All results below come from a machine-learned surrogate that estimates what the named method would give; none is a calculation or measurement. Some random noise has been added.

We report the surrogate r2SCAN+rVV10 work of separation after relaxation for the interface between V(110) and Ti5Si3(10-10) (Mn5Si3 structure) containing an amount of F equivalent to 3/4 ML (remark: this method has passed no lab check, and failed one on pairs that react) as about 0.7 J/m2.
Turning to a layer of Nb(110) on a substrate of zircon-type HfSiO4(101) with Mg at a dose of 8.0e14 cm^-2 sandwiched between them (remark: not checked against measurements), the surrogate r2SCAN relaxed separation work amounts to about 1.7 J/m2.
For a complex of a single Te atom replacing O and a single Ru interstitial at nearest-neighbour separation in ZnO, the pair binding energy (energy of the isolated neutral defects minus that of the neutral pair) expected from surrogate HSE06 is 0.2 eV.
If surrogate r2SCAN is used for N on a host lattice site at the Ge(001) face beneath a layer of amorphous Sc0.9Si0.1O1.55 (remark: an idealized interface; a learned potential made the glass), the resulting solute segregation energy (energy with the dopant at its preferred interface site less that with it in the semiconductor) is about -1.7 eV.
Surrogate HSE06 pair binding energy (neutral charge states, negative if unbound) for Ta occupying one In site with a single In vacancy as its nearest neighbour in crystalline InGaZnO4, with Ga and Zn ordered in rows: 3.98 eV.
For the As4V cluster in Ge after capturing interstitial Ti (remark: all defects neutral), we find the surrogate HSE06 interstitial trapping energy to be about 1.7 eV.
When C substituting for Se in the first coordination shell of an adsorbed Ti atom in monolayer MoSe2 is treated with surrogate HSE06, the binding energy (cost of moving the two defects far apart, all species neutral) is 2.79 eV.
For the Be-on-Ti substitution and B on the Ti sublattice side by side in TiO2 (I41/amd), we find the surrogate HSE06 binding energy (energy released when two neutral defects form a neutral pair) to be 0.2 eV.
Surrogate r2SCAN relaxed film-substrate work of separation for the Pd(001)-on-Y2SiO5(-111) (X2 oxyorthosilicate structure) interface carrying 4.0e14 atoms/cm² of C (remark: not checked against measurements): 1.1 J/m2.
For the nearest-neighbour configuration of a single Fe atom replacing Si and substitutional Nb on the Si site in silicon, we find the surrogate HSE06 binding energy (cost of moving the two defects far apart, all species neutral) to be 2.2 eV.
If you need the relaxed separation energy per unit area for the Au(111)/FeSi-type RhSi(001) interface after the addition of 11.9 atoms/nm² of C (remark: this method has passed no lab check, and failed one on pairs that react), surrogate r2SCAN+rVV10 gives 0.8 J/m².
For the neutral-pair binding energy (positive when the pair is more stable than its separate neutral parts) for the nearest-neighbour configuration of one Mo atom adsorbed on the sheet and Te on the S sublattice in monolayer MoS2, the surrogate HSE06 value is 0.5 eV.
System: Hf at an interstitial site bound to the Sb2V complex in silicon (remark: all defects neutral); functional: surrogate HSE06; interstitial trapping energy: 2.1 eV.
We report the surrogate r2SCAN interfacial work of separation (both surfaces relaxed, impurity retained by the one that binds it more strongly) for the NiAl(110)/γ-LiAlO2-type LiAlO2(100) junction incorporating Al at 6.2 atoms per nm² (remark: not checked against measurements) as 0.5 J/m2.
The short answer is that the surrogate r2SCAN dopant segregation energy (positive if the dopant prefers the semiconductor interior to every interface site) for FeCo2Si on Si(110) with a single Mo interstitial at the interface (remark: an idealized interface) is -2.38 eV.
For O on the C sublattice immediately neighbouring an interstitial Au atom in SiC (P63mc), surrogate HSE06 gives the neutral complex binding energy as 3.36 eV.
In this work, the film-substrate work of separation (including relaxation, with the impurity remaining on the surface where it is more stable) for Co(0001) in contact with Sr-ended orthorhombic perovskite-type SrHfO3(101) across an interface containing 4.5e14 atoms/cm² of N (remark: this method failed a lab check: a work of adhesion's change between two substrates) at the surrogate r2SCAN+rVV10 level is 1.26 J/m².
Surrogate HSE06 | Cu on the Cd sublattice adjacent to an interstitial Pd atom in CdTe | neutral complex binding energy | about 0.71 eV
